monolayer WSe2 supported on In(101) by ML-r2SCAN+rVV10 with HSE06 band edges (remark: this method failed a lab check) -> n-SBH 0.52 eV
monolayer PdSe2 supported on Ru(0001) by ML-r2SCAN+rVV10 with HSE06 band edges (remark: this method failed a lab check) -> n-SBH 1.07 eV
monolayer phosphorene supported on RuO2(110) by ML-r2SCAN+rVV10 with HSE06 band edges (remark: this method failed a lab check) -> n-SBH 0.35 eV
monolayer BiOCl on Cu(110) by ML-r2SCAN+rVV10 with HSE06 band edges (remark: this method failed a lab check) -> n-SBH -0.43 eV
monolayer SnSe supported on Cu(110) by ML-r2SCAN+rVV10 with HSE06 band edges (remark: this method failed a lab check) -> n-SBH 0.56 eV
monolayer Sb2Te3 supported on Ru(10-11) by ML-r2SCAN+rVV10 with HSE06 band edges (remark: this method failed a lab check) -> n-SBH -0.17 eV
monolayer GaS supported on VN(100) by ML-r2SCAN+rVV10 with HSE06 band edges (remark: this method failed a lab check) -> n-SBH 0.40 eV
monolayer GaS supported on Zn(0001) by ML-r2SCAN+rVV10 with HSE06 band edges (remark: this method failed a lab check) -> n-SBH 0.64 eV
monolayer ZrS3 supported on Ni(100) by ML-r2SCAN+rVV10 with HSE06 band edges (remark: this method failed a lab check) -> n-SBH 0.21 eV
monolayer ZrS3 supported on WSi2(110) by ML-r2SCAN+rVV10 with HSE06 band edges (remark: this method failed a lab check) -> n-SBH 0.10 eV
monolayer BiOBr supported on VSe2 by ML-r2SCAN+rVV10 with HSE06 band edges (remark: this method failed a lab check) -> n-SBH 0.34 eV
monolayer BiOCl supported on In(001) by ML-r2SCAN+rVV10 with HSE06 band edges (remark: this method failed a lab check) -> n-SBH -0.29 eV
monolayer ZrS2 supported on In(001) by ML-r2SCAN+rVV10 with HSE06 band edges (remark: this method failed a lab check) -> n-SBH 0.31 eV
monolayer MoS2 supported on Ta2Se by ML-r2SCAN+rVV10 with HSE06 band edges (remark: this method failed a lab check) -> n-SBH 0.15 eV
monolayer GaSe supported on Cd(0001) by ML-r2SCAN+rVV10 with HSE06 band edges (remark: this method failed a lab check) -> n-SBH 0.51 eV
monolayer BiOBr supported on Ta2Se by ML-r2SCAN+rVV10 with HSE06 band edges (remark: this method failed a lab check) -> n-SBH -0.41 eV
monolayer Bi2Te3 on Pd(111) by ML-r2SCAN+rVV10 with HSE06 band edges (remark: this method failed a lab check) -> n-SBH -0.41 eV
monolayer GaTe supported on Hf(10-10) by ML-r2SCAN+rVV10 with HSE06 band edges (remark: this method failed a lab check) -> n-SBH 1.20 eV
monolayer PtTe2 supported on Au(111) by ML-r2SCAN+rVV10 with HSE06 band edges (remark: this method failed a lab check) -> n-SBH 0.74 eV
monolayer MoSi2N4 supported on NiAl(110) by ML-r2SCAN+rVV10 with HSE06 band edges (remark: this method failed a lab check) -> n-SBH 1.02 eV
monolayer MoSe2 supported on Zn(10-10) by ML-r2SCAN+rVV10 with HSE06 band edges (remark: this method failed a lab check) -> n-SBH 0.71 eV
monolayer GaTe supported on Sc(0001) by ML-r2SCAN+rVV10 with HSE06 band edges (remark: this method failed a lab check) -> n-SBH 0.90 eV
monolayer MoS2 supported on TiN(110) by ML-r2SCAN+rVV10 with HSE06 band edges (remark: this method failed a lab check) -> n-SBH 0.33 eV
monolayer h-BN supported on Hf(0001) by ML-r2SCAN+rVV10 with HSE06 band edges (remark: this method failed a lab check) -> n-SBH 2.02 eV
monolayer ZrS3 supported on HfN(100) by ML-r2SCAN+rVV10 with HSE06 band edges (remark: this method failed a lab check) -> n-SBH 0.14 eV
monolayer WSSe (Se side down) supported on PtTe2 by ML-r2SCAN+rVV10 with HSE06 band edges (remark: this method failed a lab check) -> n-SBH 1.04 eV
monolayer SnS supported on Sb(01-12) by ML-r2SCAN+rVV10 with HSE06 band edges (remark: this method failed a lab check) -> n-SBH 1.06 eV
monolayer WSi2N4 supported on VTe2 by ML-r2SCAN+rVV10 with HSE06 band edges (remark: this method failed a lab check) -> n-SBH 1.78 eV
monolayer ZrNCl supported on Cr(110) by ML-r2SCAN+rVV10 with HSE06 band edges (remark: this method failed a lab check) -> n-SBH -0.08 eV
monolayer WSi2N4 on Mg(0001) by ML-r2SCAN+rVV10 with HSE06 band edges (remark: this method failed a lab check) -> n-SBH 0.71 eV
monolayer GaSe supported on PtTe2 by ML-r2SCAN+rVV10 with HSE06 band edges (remark: this method failed a lab check) -> n-SBH 0.98 eV
monolayer α-In2Se3 (tetrahedral In down) supported on Ru(0001) by ML-r2SCAN+rVV10 with HSE06 band edges (remark: this method failed a lab check) -> n-SBH 0.15 eV